Estimates for ideal, clean interfaces

Q: What does surrogate r2SCAN+rVV10 give for Ir(111) in contact with LiYF4(101) (scheelite structure) (remark: this method failed a lab check: a work of adhesion's change between two substrates)?
A: The ideal work of separation (W_sep) is 0.56 J/m².

Q: What does surrogate r2SCAN+rVV10 give for AlGaAs2(001) [zincblende (100)] deposited on AgAuF4(100)?
A: The separation work is 1.19 J/m².

Task: estimate the surrogate r2SCAN+rVV10 result for Fm-3m Cu(100) on P4/mbm RbAlF4(111) (remark: this method failed a lab check: work of separation).
Answer: separation work 0.44 J/m²

Q: What does surrogate r2SCAN+rVV10 give for InS(101) deposited on cubic CdSe(110)?
A: The separation work is 0.39 J/m².

Task: estimate the surrogate r2SCAN+rVV10 result for Ru5Si3(010) deposited on CoPt(101).
Answer: separation work 3.78 J/m²

Q: What does surrogate r2SCAN+rVV10 give for TlI(010) deposited on Sm2O2S(0001)?
A: The separation work is 0.37 J/m².

Task: estimate the surrogate r2SCAN+rVV10 result for PdSb2(110) deposited on SrSe(100) (remark: this method failed a lab check: work of separation).
Answer: separation work 0.62 J/m²

Q: What does surrogate r2SCAN+rVV10 give for Pd(001) on Pt-ended PtCoO2(0001) (delafossite structure) (remark: this method has passed no lab check, and failed one on pairs that react)?
A: The ideal work of separation (W_sep) is 4.78 J/m².

Task: estimate the surrogate r2SCAN+rVV10 result for Rh2P(110) deposited on NaF(100) (remark: this method failed a lab check: work of separation).
Answer: separation work 0.32 J/m²

Task: estimate the surrogate r2SCAN+rVV10 result for LiPd(10-11) deposited on BaNiO3(11-20) (remark: this method failed a lab check: work of separation).
Answer: separation work 1.79 J/m²

Task: estimate the surrogate r2SCAN+rVV10 result for Ce(001) on Si3N4(0001) (β-silicon nitride structure) (remark: this method failed its lab check).
Answer: ideal work of separation (W_sep) 2.84 J/m²

Q: What does surrogate r2SCAN+rVV10 give for tetragonal ZrO2(001) deposited on Rb2Se3(010)?
A: The separation work is 0.49 J/m².

Q: What does surrogate r2SCAN+rVV10 give for ZrNi3(0001) deposited on BaCO3(100) (remark: this method failed a lab check: work of separation)?
A: The separation work is 0.94 J/m².

Task: estimate the surrogate r2SCAN+rVV10 result for Pb(110) deposited on PtSn(10-10).
Answer: separation work 1.48 J/m²

Task: estimate the surrogate r2SCAN+rVV10 result for Fd-3m YNi2(100) on Fm-3m Co(110).
Answer: separation work 3.63 J/m²

Task: estimate the surrogate r2SCAN+rVV10 result for AlGaAs2(100) [zincblende (110)] deposited on Ga2AsP(100) [zincblende (110)].
Answer: separation work 2.07 J/m²

Q: What does surrogate r2SCAN+rVV10 give for Pb(111) deposited on NbTe4(111)?
A: The separation work is 0.72 J/m².

Task: estimate the surrogate r2SCAN+rVV10 result for V5Si3(101) deposited on Sr2Si(100) (remark: this method failed a lab check: work of separation).
Answer: separation work 1.77 J/m²

Task: estimate the surrogate r2SCAN+rVV10 result for Rh(100) deposited on AlB2-type YSi2(11-20).
Answer: separation work 4.31 J/m²

Q: What does surrogate r2SCAN+rVV10 give for LaMg(110) deposited on Gd2BiO2(001)?
A: The separation work is 2.39 J/m².

Task: estimate the surrogate r2SCAN+rVV10 result for SrPd5(10-10) deposited on SrHg(100).
Answer: separation work 2.97 J/m²

Q: What does surrogate r2SCAN+rVV10 give for BaNbO3(100) deposited on MnPt(101)?
A: The separation work is 1.98 J/m².

Q: What does surrogate r2SCAN+rVV10 give for Ir(111) on Mg-ended MgB2(0001) (aluminium diboride structure) (remark: this method has passed no lab check, and failed one on pairs that react)?
A: The ideal work of separation (W_sep) is 3.88 J/m².

Q: What does surrogate r2SCAN+rVV10 give for P4/nmm CaHCl(001) on Fm-3m K2Pt(111)?
A: The separation work is 0.2 J/m².